ML estimates for materials that may not exist (not simulated directly)

Task: estimate the ML-DFT (r2SCAN) result for ordered Y8Si1.5Ge1.5PSe2S2 (space group #166).
Answer: predicted energy gap 0.00 eV

Task: estimate the ML-r²SCAN with HSE06's shift result for amorphous Zn55Mo19Ge16In10 oxide (remark: a learned potential made the glass; this method failed a lab check).
Answer: predicted Tauc band gap 3.58 eV

Q: What does ML-HSE06 + SOC give for the junction between GaAs1−xPx (x = 0.75) and GaAs, pseudomorphic on GaP(001) (remark: this method failed a lab check)?
A: The barrier height for holes going from GaAs0.25P0.75 to GaAs is -0.51 eV.

Q: What does ML-DFT (r2SCAN) give for the (102) Ir3Pd2Au surface (space group #62)?
A: The work function Φ is 5.18 eV.

Q: What does ML-DFT (r2SCAN) give for CuMg2F6 (space group P42/mnm) (remark: without LO-TO splitting)?
A: The top zone-centre optical mode is 567 1/cm.

Task: estimate the ML-r²SCAN+rVV10 with HSE06 band edges result for P6/mmm AlB2(10-12) on C2/c LuNbO4(110) (remark: this method failed a lab check).
Answer: Φ_Bn 0.96 eV

Q: What does ML-DFT (r2SCAN) give for HoMn15Ag (space group Fm-3m)?
A: The E_f is 0.02 eV/atom.

Q: What does ML-DFT (r2SCAN) give for CaSmCuO3Cl (space group #129)?
A: The electron effective mass m* is 1.04 m0.

Q: What does ML-r²SCAN+rVV10 give for amorphous Ag94La6 oxynitride with 29% N (remark: a learned potential made the glass)?
A: The mass density is 7.69 g/cm^3.

Q: What does ML-DFT (r2SCAN) give for LiTaTeO6 (space group P-31c)?
A: The rigidity modulus is 48.6 GPa.

Q: What does ML-r²SCAN with hybrid band edges give for GaN with a SiZnO3 overlayer (remark: a learned potential made the glass; this method failed a lab check)?
A: The ΔE_c (SiZnO3 minus GaN) is 1.89 eV.

Task: estimate the ML-DFT (r2SCAN) result for Fe2P3Au2ClO13 (space group #7).
Answer: bulk elastic modulus 52 GPa

Q: What does ML-HSE06 + SOC give for the junction between AlxGa1−xN (x = 0.6875) and In0.1875Al0.625Ga0.1875N, pseudomorphic on Al0.1875Ga0.8125N(0001) (remark: this method failed a lab check)?
A: The barrier height for holes going from Al0.6875Ga0.3125N to In0.1875Al0.625Ga0.1875N is -0.22 eV.

Task: estimate the ML-hybrid DFT (HSE06) result for Ge2B2O5 (space group P1).
Answer: predicted energy gap 4.21 eV

Q: What does ML-DFT (r2SCAN) give for one silver and one magnesium atom with their lattice sites swapped in CaMg7Zr8Ag16S32 (space group #62) (charge: 0)?
A: The E_f (close antisite pair) is 0.34 eV.

Q: What does ML-r²SCAN+rVV10 give for CaMn6Ge6 (space group #71)?
A: The predicted energy gap is 0.00 eV.